At the ML-DD-RSH-CAM level, a Cl-on-F substitution (Cl_{F}) in PdF4 (Fdd2, #43) (remark: further charges may be stable) shows a transition level ε(0/−) measured from the VBM of 4.5 eV. At the ML-r2SCAN on a learned potential's paths level, Mn migration by the vacancy mechanism in Mn5SiPd2 (I4/mcm) (path: the easiest) shows a migration barrier Em of 0.8 eV. According to ML-r2SCAN meta-GGA, the LaIr2/gallium nitride (0001) interface has an interface energy per unit area of 1.3 J m-2. At the ML model of a dielectric-dependent hybrid with spin–orbit coupling level, a Ba0.5Pb0.5HfO3/barium stannate heterostructure, (001) orientation, at the in-plane lattice constant of SmAlO3 (remark: this method failed a lab check) shows a conduction band offset Ec(second layer) − Ec(first layer) of -1.2 eV. According to ML-r2SCAN+rVV10, erbium(10-10) [P63/mmc] deposited on BaAgSb(0001) [P63/mmc] (remark: this method failed a lab check) has an interfacial work of separation of 0.7 J m-2. At the ML-r2SCAN meta-GGA level, Ag3SrSb2 (P-3m1, #164) shows a plasma frequency of 3.2 eV. At the ML-r2SCAN meta-GGA level, AuNa9Ra21O16(100) (Pmmm, #47) shows an E_surf of 0.2 J m-2. At the ML-r2SCAN meta-GGA level, the vanadium diantimonide/aluminum arsenide (001) interface shows an interface energy per unit area of 0.9 J m-2. According to ML-r2SCAN, quasi-harmonic to first order, AgTi4La5Te11 (C2/m, #12) has an average linear CTE at 300 K (r2SCAN) of 15 ppm/°C. According to ML-r2SCAN meta-GGA, the crystalline MoZrN2/amorphous hafnium oxide interface, with 2 O/nm² at the interface (remark: a learned potential made the glass) has a work of separation W_sep without relaxation of 4.2 J m-2. At the ML-r2SCAN meta-GGA level, Sc5NbRe2C13 (P-6m2) shows an estimated bandgap energy of 0.0 eV. At the ML-r2SCAN+D3 level, amorphous Sb16As24S26Se34 (remark: a learned potential made the glass) shows an estimated band gap (tail states excluded) of 1.7 eV. According to ML-r2SCAN meta-GGA, Ti2RhPtAg2 (P-6m2) has a bulk elastic modulus of 157 GPa. According to ML-r2SCAN+rVV10 with HSE06 band edges, barium metasilicate (001) [P212121] on germanium monosulfide (001) [Pnma] has a valence band offset Ev(film) − Ev(substrate) of -2.6 eV. According to ML-HSE06 hybrid DFT, Sn5Se6 (R-3m, #166) has a formation energy from the elements of -0.4 eV/atom. According to ML-r2SCAN+rVV10, AlPS4(20-1) (C2/m, #12) (from the bulk band edges) has a VBM depth below vacuum of 6.5 eV. According to ML-r2SCAN meta-GGA, AgLiSiS3 (Cc, #9) has a r2SCAN high-frequency relative permittivity of 5.1. At the ML-r2SCAN meta-GGA level, amorphous Co46Si32Mo22 (remark: a learned potential made the glass) shows a formation energy of -0.1 eV/atom. At the ML-r2SCAN+rVV10 with HSE06 band edges level, a missing As atom (V_{As}) in SnAs (C2/m, #12) (remark: further charges may be stable) shows a transition level ε(0/−) measured from the VBM of 0.2 eV. According to ML-r2SCAN meta-GGA, Mg5Ti5Be4Au6 (Cmce) has a plasma frequency of 2.1 eV. According to ML-r2SCAN meta-GGA, Ba2Eu2SbAsF2 (P4mm) has a formation energy from the elements of -2.5 eV/atom. At the ML-PBEsol with spin–orbit coupling level, GaZr5P3 (P63/mcm, #193) shows a ρ(300 K) of 52 μΩ cm. At the ML-r2SCAN meta-GGA level, TiZrLa2O7 (Pcca, #54) (remark: without LO-TO splitting) shows a top zone-centre optical mode of 818 cm-1. According to ML-r2SCAN+rVV10, Ni(001) on Ta2C(01−11) (anti-CdI2 structure) (remark: this method failed a lab check) has an interfacial work of separation of 4.5 J m-2. According to ML-PBE0, AlErNa2O4 (I-4, #82) (remark: without LO-TO splitting) has a top zone-centre optical mode of 788 cm-1. At the ML-r2SCAN meta-GGA level, HfMnNi4 (F-43m) shows an estimated bandgap energy of 0.0 eV. At the ML-r2SCAN meta-GGA level, Sc6MnGa3FeNi8 (R3m) shows a formation energy from the elements of -0.5 eV/atom. According to ML-r2SCAN+rVV10, Co3Fe13(100) (P4/mmm, #123) has an E_surf of 3.0 J m-2. According to ML-r2SCAN meta-GGA, In3AsP2 (Cc, #9) has an estimated bandgap energy of 0.7 eV. According to ML-DD-RSH-CAM, a F-on-S substitution (F_{S}) in MgS (Fm-3m, #225) (remark: further charges may be stable) has a transition level ε(+/0) measured from the VBM of 4.1 eV. At the ML-r2SCAN and r2SCAN+rVV10 level, ZnCs2Se2 (Ibam, #72) shows a high-frequency relative permittivity of 4.1. At the ML-r2SCAN meta-GGA level, NbGe2 on Ge(001) shows an interface energy per unit area of 1.3 J m-2.